Estimates from a network trained on simulations (not calculations):

When a-Si15.2Sc11.1Al10.7O63 is calculated with an ML model of a learned potential, the specific mass is 2.82 g/cm3. When amorphous As43Si14Se33Te10 is calculated with an ML model of a learned potential, the specific mass is 4.02 g/cm3. When a-GaTe (atomic ratio Ga:Te = 42:58) is calculated with an ML model of a learned potential, the specific mass is 5.06 g/cm3. When a-Al–Si–O–N (31.2 at.% Al, 10.9 at.% Si, 36.5 at.% O and 21.4 at.% N) is calculated with an ML model of a learned potential, the specific mass is 2.92 g/cm3. We ran an ML model of a learned potential on a-Sr–Ta–O–N (32.4 at.% Sr, 12 at.% Ta, 42.3 at.% O and 13.4 at.% N) and found that its specific mass is 5.07 g/cm3. We ran an ML model of a learned potential on a-SiTe (atomic ratio Si:Te = 27:73) and found that its specific mass is 4.47 g/cm3. When a-GeSiSbTeSe (atomic ratio Ge:Si:Sb:Te:Se = 51:10:14:8:17) is calculated with an ML model of a learned potential, the specific mass is 4.84 g/cm3. When a-Sb2CS7 is calculated with an ML model of a learned potential, the specific mass is 3.13 g/cm3. When a-Si21.1Sc9.3Y5.4O64.2 is calculated with an ML model of a learned potential, the specific mass is 3.05 g/cm3. We ran an ML model of a learned potential on non-crystalline GeO2-TiO2 (molar ratio 80:20) and found that its specific mass is 3.30 g/cm3. When a-Si–Sr–O–N (34.2 at.% Si, 4.2 at.% Sr, 39.4 at.% O and 22.2 at.% N) is calculated with an ML model of a learned potential, the specific mass is 2.83 g/cm3. We ran an ML model of a learned potential on a-GaGeTe (atomic ratio Ga:Ge:Te = 4:7:89) and found that its specific mass is 5.63 g/cm3. When a-Sr21.1Si10.1Al9.7Y1.3O57.8 is calculated with an ML model of a learned potential, the specific mass is 3.73 g/cm3. We ran an ML model of a learned potential on a-GaSiSbS (atomic ratio Ga:Si:Sb:S = 6:10:32:52) and found that its specific mass is 3.67 g/cm3. When a-GeSbTe (atomic ratio Ge:Sb:Te = 41:15:44) is calculated with an ML model of a learned potential, the specific mass is 5.55 g/cm3. We ran an ML model of a learned potential on a-Mg26.1Si11.3Ti4.6O58 and found that its specific mass is 2.95 g/cm3. When a-La17.6Al17.2Si4.3O60.9 is calculated with an ML model of a learned potential, the specific mass is 4.59 g/cm3. When a-GaGeS (atomic ratio Ga:Ge:S = 7:34:59) is calculated with an ML model of a learned potential, the specific mass is 3.21 g/cm3. We ran an ML model of a learned potential on a-Ge–Ti–La–O–N (26.1 at.% Ge, 7.6 at.% Ti, 2.5 at.% La, 49.1 at.% O and 14.7 at.% N) and found that its specific mass is 4.14 g/cm3. When amorphous Ti58Si42 oxynitride with 12% N is calculated with an ML model of a learned potential, the specific mass is 3.34 g/cm3. When a-AsSbTeS (atomic ratio As:Sb:Te:S = 15:11:9:65) is calculated with an ML model of a learned potential, the specific mass is 3.41 g/cm3. We ran an ML model of a learned potential on amorphous Ge12Si11As7Te66Se4 and found that its specific mass is 4.93 g/cm3. When a-AsSbSe (atomic ratio As:Sb:Se = 31:9:60) is calculated with an ML model of a learned potential, the specific mass is 4.45 g/cm3. We ran an ML model of a learned potential on amorphous La59Si27Al14 oxide and found that its specific mass is 5.00 g/cm3. When a-Si22.6Ti6.2Al5.5O65.8 is calculated with an ML model of a learned potential, the specific mass is 2.40 g/cm3. When a-Si22.5Sc6.7Y4.2Ti1.8O64.9 is calculated with an ML model of a learned potential, the specific mass is 2.84 g/cm3. We ran an ML model of a learned potential on amorphous Ge40S16Ga44 and found that its specific mass is 4.56 g/cm3. When a-Ge–Al–Sc–O–N (23.7 at.% Ge, 12.2 at.% Al, 3.6 at.% Sc, 39.3 at.% O and 21.2 at.% N) is calculated with an ML model of a learned potential, the specific mass is 3.75 g/cm3. When a-GeSbTeSeS (atomic ratio Ge:Sb:Te:Se:S = 10:8:44:5:33) is calculated with an ML model of a learned potential, the specific mass is 4.54 g/cm3. We ran an ML model of a learned potential on amorphous Si50Ge15As7Te28 and found that its specific mass is 4.22 g/cm3. When a-Al–Si–Ta–Sc–O–N (16.5 at.% Al, 15.7 at.% Si, 3 at.% Ta, 2.2 at.% Sc, 53.8 at.% O and 8.8 at.% N) is calculated with an ML model of a learned potential, the specific mass is 3.21 g/cm3. When amorphous Ge85Sc15 oxide is calculated with an ML model of a learned potential, the specific mass is 3.33 g/cm3.